ML estimates (not calculations).

formula  space group  system  theory  result
Mo16Y15LaO48  Cm  temperature: 300 K  ML-r2SCAN+U  isotopically pure lattice thermal conductivity 6 W/(m K)
double perovskite TiMnLa2O6  -  temperature: 300 K  ML-r2SCAN+U  isotopically pure lattice thermal conductivity 3 W/(m K)
GaY2SbO7  Imma  temperature: 300 K  ML-r²SCAN  isotopically pure lattice thermal conductivity 3 W/(m K)
MgGdLi3I8  P2/m  temperature: 300 K  ML-r²SCAN  isotopically pure lattice thermal conductivity 0.5 W/(m K)
Rb3BP2  Pnma  -  ML-r²SCAN  mean lattice thermal conductivity with one isotope of each element at 300 K by the Boltzmann equation in r2SCAN 0.6 W/(m K)
MnCoF5  C2/c  at 300 K  ML-r2SCAN+U  isotopically pure lattice thermal conductivity 2.1 W/(m K)
Ta6K8O19  I4/m  temperature: 300 K  ML-r²SCAN  isotopically pure lattice thermal conductivity 1.0 W/(m K)
MoW3Te8  P-6m2  temperature: 300  ML-r²SCAN  mean lattice thermal conductivity with one isotope of each element at 300 K by the Boltzmann equation in r2SCAN 18 W/(m K)
ZnWN8  P-6m2  at 300 K  ML-r²SCAN  isotopically pure lattice thermal conductivity 2.5 W/(m K)
YTlNa2F8  Pmmm  temperature: 300 K  ML-r²SCAN  isotopically pure lattice thermal conductivity 2.1 W/(m K)
LaVP2O8  C2  temperature: 300 K  ML-r²SCAN  isotopically pure lattice thermal conductivity 2.9 W/(m K)
Ag2CaSe2  P-3m1  temperature: 300  ML-r2SCAN+rVV10  mean lattice thermal conductivity with one isotope of each element at 300 K by the Boltzmann equation in r2SCAN 0.8 W/(m K)
K2Cu2MnCl6  C2/m  at 300 K  ML-r2SCAN+U+rVV10  isotopically pure lattice thermal conductivity 0.7 W/(m K)
In6Cs3AsP8  C2/c  -  ML-r²SCAN  mean lattice thermal conductivity with one isotope of each element at 300 K by the Boltzmann equation in r2SCAN 1.3 W/(m K)
C9H18N4O2  P-1  at 300 K  ML-r2SCAN+rVV10  isotopically pure lattice thermal conductivity 1.7 W/(m K)
TlP2  P21/c  -  ML-r2SCAN+rVV10  mean lattice thermal conductivity with one isotope of each element at 300 K by the Boltzmann equation in r2SCAN 0.9 W/(m K)